Predictions of a model fitted to DFT:

We ran ML-DFT-r2SCAN on Y$_{2}$Ir$_{5}$Si$_{4}$ (Fmmm) and found that its real permittivity ε′ at 633 nm is 2.

When Ca$_{2}$OGe (P2$_{1}$/m) is calculated with ML-DFT-r2SCAN, the C$_{12}$ is 34 GPa.

When LaY$_{2}$InPt$_{2}$Sn$_{3}$ (Amm2) is calculated with ML-DFT-r2SCAN, the spectral position of the reflectivity minimum is 471 nm.

We ran ML-DFT-r2SCAN on Y$_{10}$Co$_{10}$Os$_{3}$Rh$_{2}$ (Amm2) and found that its longitudinal speed of sound is 4.4 km s⁻¹.